Estimated by a model fitted to DFT

[estimated DFT-HSE06] AlN, diffusion of N-site Si via N vacancies, neutral: migration barrier = 5.07 eV